Calculated results with some random noise added

Crystal, Symmetry, Case, Method, Remark, Result
wurtzite AlN, -, complex of C on the N site and a Ca_Al substitution, approximate HSE06, -, neutral-state association energy 1.15 eV
monoclinic ZrO2, P21/c, Ti on Zr's site next to interstitial F, approximate HSE06, Ti_Zr–F_i can rearrange into a lower defect; F_i can rearrange into a lower defect, binding energy (attraction positive) for Ti_Zr(0) + F_i(-1) → Ti_Zr–F_i(-1) -0.22 eV
TiO2, I41/amd, "Mo migration by the interstitial mechanism, anatase, charge +4", approximate r2SCAN, "If the spin changes on the way, to 2 unpaired electrons, the barrier in r2SCAN could be as low as 1.45 eV; If the spin changes on the way, to 2 unpaired electrons, the barrier in HSE06 could be as low as 1.45 eV", migration barrier (in all three dimensions) 2.54 eV
HfSiO4, I41/amd, "interstitial P atom [+5], zircon-type", approximate r2SCAN, "r2SCAN's barrier changed by -0.31 eV from the smaller supercell to the larger, so it may not be converged in the cell's size; In r2SCAN a form with the displaced host atom further from the guest, or the host further rearranged, lies up to 0.6 eV below the lowest compact form", kinetic barrier to long-range diffusion (along [0 0 1]) 1.7 eV